These calculated values have been blurred a little, so none is exact

Vacancy-mediated carbon diffusion on the oxygen sublattice in α-quartz GeO₂ (q=0, unpaired electrons: 2) was studied in approximate r²SCAN, where its migration energy (Em) for three-dimensional transport equals 2.48 eV.

Within approximate HSE, Sn(Ge)-C(Si) in zinc-blende SiGe (F4̄3m) (alloy in an ordered configuration) (remark: C_Si–Sn_Ge(0) can rearrange into a lower defect; C_Si(0) can rearrange into a lower defect; Sn_Ge(0) can rearrange into a lower defect) is found to have a binding energy Eb for C(Si)⁰ + Sn(Ge)⁰ ⇌ (C(Si)-Sn(Ge))⁰ (positive = bound) of 0.73 eV.